Machine-learning estimates, not calculations

monoclinic ZrO2 (P21/c), C on Zr's site next to Ta on Zr's site | ML-predicted HSE06 (remark: shallow levels aren't counted) | transition level above valence band (+1/-1): 4 eV
diamond cubic Si (Fd-3m), Ag_Si–Se_Si pair | ML-HSE06 (remark: shallow levels aren't counted) | transition level above valence band (+2/+1): 0.02 eV
zinc-blende Si0.5Ge0.5, Ag_Ge–As_Si pair, an ordered alloy | surrogate HSE06 (remark: shallow levels aren't counted) | transition level above valence band (+1/0): 0.06 eV
β-Ga2O3, Fe_Ga–Co_i pair | ML-predicted HSE06 (remark: shallow levels aren't counted) | transition level above valence band (+1/0): 3.23 eV
HfZrO4 (Pc), S on O's site next to Sr on Hf's site, an ordered alloy | ML-predicted HSE06 (remark: shallow levels aren't counted) | transition level above valence band (-2/-3): 5.58 eV
tetragonal SrTiO3 (I4/mcm), Ge_Sr–P_Ti pair | ML-predicted HSE06 (remark: shallow levels aren't counted) | transition level above valence band (+3/+1): 2.31 eV
wurtzite GaN, S_N–Cl_i pair | ML-predicted HSE06 (remark: shallow levels aren't counted) | transition level above valence band (+1/0): 1.96 eV
4H-SiC, P_Si–Pt_Si pair | surrogate HSE06 (remark: shallow levels aren't counted) | transition level above valence band (+1/0): 1.01 eV
w-AlN, Ba_Al–Fe_Al pair | ML-HSE06 (remark: shallow levels aren't counted) | transition level above valence band (+1/0): 0.97 eV
theta-Al2O3, Cu_Al–N_i pair | surrogate HSE06 (remark: shallow levels aren't counted) | transition level above valence band (+1/0): 1.5 eV
monoclinic HfO2 (P21/c), Cd on Hf's site next to Y on Hf's site | ML-HSE06 (remark: shallow levels aren't counted) | transition level above valence band (+1/0): 0.29 eV
2H-MoS2 (P63/mmc), Ag_Mo–Fe_Mo pair | ML-predicted HSE06 (remark: shallow levels aren't counted) | transition level above valence band (0/-1): 0.44 eV
wurtzite ZnO, F_O–Zn_O pair | surrogate HSE06 (remark: shallow levels aren't counted) | transition level above valence band (+3/+2): 1.47 eV
rutile GeO2 (P42/mnm), N on O's site next to S on O's site | ML-estimated HSE06 (remark: shallow levels aren't counted) | transition level above valence band (+1/0): 1.81 eV
α-quartz SiO2 (P3221), P on Si's site next to interstitial Na | surrogate HSE06 (remark: shallow levels aren't counted) | transition level above valence band (0/-2): 7.5 eV
diamond-cubic Ge (Fd-3m), Se on Ge's site next to interstitial Li | estimated HSE06 (remark: shallow levels aren't counted) | transition level above valence band (+3/+1): 0.39 eV